Q: What does ML-DFT (r2SCAN) give for Y2PdSn2 in C2/m?
A: The resistivity times mean free path is 28 ×10⁻¹⁶ Ω m².

Task: estimate the ML-DFT (r2SCAN) result for YIrAl in P-62m.
Answer: resistivity times mean free path 17 ×10⁻¹⁶ Ω m²

Task: estimate the ML-r2SCAN+rVV10 result for NaCoMnTe₃ in P2₁/m.
Answer: resistivity times mean free path 52 ×10⁻¹⁶ Ω m²

Q: What does ML-DFT (r2SCAN) give for Mg2Cr5Ga12Co5 in R-3?
A: The resistivity times mean free path is 40 ×10⁻¹⁶ Ω m².

Q: What does ML-DFT (r2SCAN) give for Pd2NiMn in F-43m?
A: The resistivity times mean free path is 11 ×10⁻¹⁶ Ω m².

Q: What does ML-DFT (r2SCAN) give for La5Pb3S in P63/mcm?
A: The resistivity times mean free path is 69 ×10⁻¹⁶ Ω m².

Task: estimate the ML-DFT (r2SCAN) result for Mg₂CrGa₃ in Pmmm.
Answer: resistivity times mean free path 20 ×10⁻¹⁶ Ω m²

Q: What does ML-DFT (r2SCAN) give for PrLaSi4 in F-43m?
A: The resistivity times mean free path is 15 ×10⁻¹⁶ Ω m².

Task: estimate the ML-DFT (r2SCAN) result for Mg₄Ru₂Se in Cc.
Answer: resistivity times mean free path 53 ×10⁻¹⁶ Ω m²

Q: What does ML-DFT (r2SCAN) give for Ta₅Nb₄Mg₂ in C2/m?
A: The resistivity times mean free path is 12 ×10⁻¹⁶ Ω m².

Task: estimate the ML-DFT (r2SCAN) result for TiAs₂Fe in P4/mmm.
Answer: resistivity times mean free path 16 ×10⁻¹⁶ Ω m²

Task: estimate the ML-DFT (r2SCAN) result for FeTa₂W₂Mo₄ in C2/m.
Answer: resistivity times mean free path 13 ×10⁻¹⁶ Ω m²

Task: estimate the ML-DFT (r2SCAN) result for Ca₁₀La₃Cd₇Ge₁₁ in C222.
Answer: resistivity times mean free path 68 ×10⁻¹⁶ Ω m²

Q: What does ML-r2SCAN+rVV10 give for Ba2RuPt3Bi4 in P-4m2?
A: The resistivity times mean free path is 21 ×10⁻¹⁶ Ω m².

Task: estimate the ML-DFT (r2SCAN) result for Hf2Sc6Mn15Al12Cu9 in Pmm2.
Answer: resistivity times mean free path 33 ×10⁻¹⁶ Ω m²

Task: estimate the ML-DFT (r2SCAN) result for Sr₂AgGe₅ in Cmcm.
Answer: resistivity times mean free path 29 ×10⁻¹⁶ Ω m²

Task: estimate the ML-DFT (r2SCAN) result for CaAg2Au4Ga in R-3m.
Answer: resistivity times mean free path 15 ×10⁻¹⁶ Ω m²

Q: What does ML-DFT (r2SCAN) give for Mn₅Zn₃ in I4/mcm?
A: The resistivity times mean free path is 22 ×10⁻¹⁶ Ω m².

Task: estimate the ML-DFT (r2SCAN) result for MgSc₃Pt₂ in C2/m.
Answer: resistivity times mean free path 25 ×10⁻¹⁶ Ω m²

Task: estimate the ML-DFT (r2SCAN) result for CaV₂ZnAl in I-4m2.
Answer: resistivity times mean free path 29 ×10⁻¹⁶ Ω m²

Task: estimate the ML-DFT (r2SCAN) result for MgGaIrNi in F-43m.
Answer: resistivity times mean free path 12 ×10⁻¹⁶ Ω m²

Q: What does ML-DFT (r2SCAN) give for BaAu₂ZnIn in I-4m2?
A: The resistivity times mean free path is 14 ×10⁻¹⁶ Ω m².

Q: What does ML-DFT (r2SCAN) give for Li₂Ga₃Co₉Cu₁₂ in Fm-3m?
A: The resistivity times mean free path is 13 ×10⁻¹⁶ Ω m².

Q: What does ML-r2SCAN+rVV10 give for ZnGaSn₂As₄ in Amm2?
A: The resistivity times mean free path is 33 ×10⁻¹⁶ Ω m².